Predictions of a model fitted to DFT.

[ML-r2SCAN+rVV10 with HSE06 band edges] cubic YH2(110)/B1 MgO(100) (remark: this method failed a lab check): Schottky barrier Φn = 2.02 eV
[ML-r2SCAN+U] Au1 Ba1 H1 O4 Sr1 [P2_1]: formation energy from the elements = -1.93 eV atom⁻¹